# A fitted model's guesses for real and hypothetical materials

compound	symmetry	functional	result
LuO4N	Aem2, orthorhombic	ML-r2SCAN with spin–orbit coupling	r2SCAN gap with the coupling 3.27 eV
VAg2CsSe4	Ama2, orthorhombic	ML-r2SCAN+rVV10	estimated least direct gap 1.08 eV
CsNaB2H8	Pmmn, orthorhombic	ML-r²SCAN	distance to the next valence band 0.001 eV
Mg3O6S	P21/m, monoclinic	ML-r2SCAN+rVV10 and r2SCAN	hole Frohlich coupling 10.2
C10H7Li3Br2N2S	C2/m, monoclinic	ML-r2SCAN+rVV10	Young's modulus 15.7 GPa
TiK2O3	C2/c, monoclinic	ML-r2SCAN shifted to the HSE06 gap	refractive index at long wavelengths 1.76
film of calcium ferrite-type SrIn2O4(001) on orthorhombic Bi2S3(100)	-	ML-r2SCAN+rVV10	interface dipole -0.46 eV
O12H14I2N2	P21/c	ML-r2SCAN with spin–orbit coupling	valence spin splitting 0.00 meV